However they are worded, all statements below give machine-learned estimates of the named method's results, not calculations or measurements. Some random noise has been added.

The ML-HSE06 data give the pair stabilization energy (energy saved by combining two neutral defects into a neutral complex) for Zr on the Si sublattice adjacent to the S interstitial in SiGe (F-43m) as 1.9 eV.
The ML-HSE06 complex binding energy (sum of the two neutral formation energies minus that of the neutral pair) for a defect pair in In0.5Ga0.5As, with In and Ga in alternate (001) planes (the real alloy is mostly random) with a single Ga vacancy next to interstitial Co is 3.1 eV.
For N at a site normally held by S immediately neighbouring a single F atom replacing S in ZnS, the pair binding energy (neutral charge states, negative if unbound) expected from ML-HSE06 is 3.4 eV.
Q: What is the ML-HSE06 neutral binding energy (referenced to the two isolated neutral defects, positive if pairing is favoured) for Cu on the Hf sublattice adjacent to substitutional Si on the O site in HfZrO4? A: 4.91 eV.
For the Ni3Ge/Ge(110) heterointerface hosting the Al interstitial (remark: an idealized interface), ML-r2SCAN gives the interfacial segregation energy (energy at the preferred interface site, taking the semiconductor interior as zero) as -2.9 eV.
For H at a site normally held by Si and the Na interstitial in adjacent positions in the silicon lattice, the pair binding strength (energy by which the neutral pair lies below its separate neutral constituents) at the ML-HSE06 level of theory is 2.4 eV.
